Values estimated by a neural network for known or invented materials (not first-principles results):

Calculations on Ac2GeI5Rh3Te3 (No. 166) (temperature: 300) with ML-r2SCAN+D4 yield a κ_L (avg., isotopically pure, 300 K, r2SCAN-BTE) of 1.1 W/(m K).
With ML-r²SCAN, we obtain for K2P4SbSe12V (No. 9) (temperature: 300) a κ_L (avg., isotopically pure, 300 K, r2SCAN-BTE) of 0.3 W/(m K).